Estimates for ideal, clean interfaces

| Compound | Functional | Remark | Result |
|---|---|---|---|
| VFeSb (110)/InN (11-20) stack | surrogate r2SCAN+rVV10 | - | work of separation (WoS) 2.27 J m⁻² |
| LaSn3 (110)/ErMg (100) stack | surrogate r2SCAN+rVV10 | - | work of separation (WoS) 2.39 J m⁻² |
| fcc Co (110)/AuZn (111) stack | surrogate r2SCAN+rVV10 | - | work of separation (WoS) 3.4 J m⁻² |
| Zr(0001) on TiAl-ended Ti3AlC(001) (antiperovskite structure) | surrogate r2SCAN+rVV10 | this method has passed no lab check, and failed one on pairs that react | interfacial cleavage energy 3.52 J m⁻² |
| P63/mmc WSe2(0001) on P63/mmc BaNiO3(10-10) | surrogate r2SCAN+rVV10 | - | work of separation (WoS) 0.33 J m⁻² |
| Pa (110)/tetragonal ZrO2 (101) stack | surrogate r2SCAN+rVV10 | this method failed a lab check: work of separation | work of separation (WoS) 2.33 J m⁻² |
| P4/mmm CuAu(101) on P63/mmc Tm(0001) | surrogate r2SCAN+rVV10 | - | work of separation (WoS) 3.5 J m⁻² |
| Nb3B2 (100)/ZnTe (110) stack | surrogate r2SCAN+rVV10 | this method failed a lab check: work of separation | work of separation (WoS) 1.84 J m⁻² |
| P63/mmc Tc(10-10) on P42/mnm ZnF2(100) | surrogate r2SCAN+rVV10 | this method failed a lab check: work of separation | work of separation (WoS) 0.97 J m⁻² |
| LaRh (010)/CoSi (100) stack | surrogate r2SCAN+rVV10 | - | work of separation (WoS) 2.34 J m⁻² |
| TiRu (100)/RuTe2 (110) stack | surrogate r2SCAN+rVV10 | this method failed a lab check: work of separation | work of separation (WoS) 3.39 J m⁻² |
| P4/mbm Ta3B2(100) on Pm-3m NdHg(110) | surrogate r2SCAN+rVV10 | - | work of separation (WoS) 2.97 J m⁻² |
| P4/mbm Mo3B2(201) on P-43n Ag3PO4(110) | surrogate r2SCAN+rVV10 | this method failed a lab check: work of separation | work of separation (WoS) 2.33 J m⁻² |
| Fm-3m Li3Sb(111) on Pnma SrCaSn(100) | surrogate r2SCAN+rVV10 | - | work of separation (WoS) 0.88 J m⁻² |
| Ni3Sn4 (001)/hexagonal C (0001) stack | surrogate r2SCAN+rVV10 | - | work of separation (WoS) 0.39 J m⁻² |
| Na (100)/CaZn2As2 (0001) stack | surrogate r2SCAN+rVV10 | this method failed a lab check: work of separation | work of separation (WoS) 0.7 J m⁻² |
| Ca2SnO4 (010)/CdZnTe2 (100) [zincblende (110)] stack | surrogate r2SCAN+rVV10 | - | work of separation (WoS) 0.59 J m⁻² |
| Y2BiO2 (103)/RuAl (100) stack | surrogate r2SCAN+rVV10 | - | work of separation (WoS) 2.75 J m⁻² |
| P63/mmc Ti(0001) on Fd-3m LiZn(100) | surrogate r2SCAN+rVV10 | - | work of separation (WoS) 2.48 J m⁻² |
| K (110)/Si-terminated W5Si3 (110) (W5Si3 type) | surrogate r2SCAN+rVV10 | this method has passed no lab check, and failed one on pairs that react | interfacial cleavage energy 1.04 J m⁻² |
| HfO2 (010) [Pbca]/Cs2PtCl6 (100) stack | surrogate r2SCAN+rVV10 | - | work of separation (WoS) 0.22 J m⁻² |
| TiN (100)/NdSF (001) stack | surrogate r2SCAN+rVV10 | this method failed a lab check: work of separation | work of separation (WoS) 0.83 J m⁻² |
| CoGe (001)/CaH2 (001) stack | surrogate r2SCAN+rVV10 | this method failed a lab check: work of separation | work of separation (WoS) 2.5 J m⁻² |
| V3S (101)/Mo2B (211) stack | surrogate r2SCAN+rVV10 | - | work of separation (WoS) 4.51 J m⁻² |
| YAlO3 (110)/Pr2O2Se (0001) stack | surrogate r2SCAN+rVV10 | - | work of separation (WoS) 1.35 J m⁻² |
| P63/mcm Hf5Ge3(10-10) on Pm-3m ThTe(110) | surrogate r2SCAN+rVV10 | - | work of separation (WoS) 2.65 J m⁻² |
| SrAg5 (0001)/OsP2 (001) stack | surrogate r2SCAN+rVV10 | this method failed a lab check: work of separation | work of separation (WoS) 2.32 J m⁻² |
| Zr3AlN (001)/YB2 (10-11) stack | surrogate r2SCAN+rVV10 | - | work of separation (WoS) 2.68 J m⁻² |
| Mo (100)/KNdTe2 (10-11) stack | surrogate r2SCAN+rVV10 | this method failed a lab check: work of separation | work of separation (WoS) 1.22 J m⁻² |
| cubic CdSe (110)/LiI (110) stack | surrogate r2SCAN+rVV10 | - | work of separation (WoS) 0.59 J m⁻² |
| bcc W (110)/Bi2Te2Se (0001) stack | surrogate r2SCAN+rVV10 | this method failed a lab check: work of separation | work of separation (WoS) 1.63 J m⁻² |
| orthorhombic SrZrO3 (101)/CaSe (100) stack | surrogate r2SCAN+rVV10 | - | work of separation (WoS) 1.4 J m⁻² |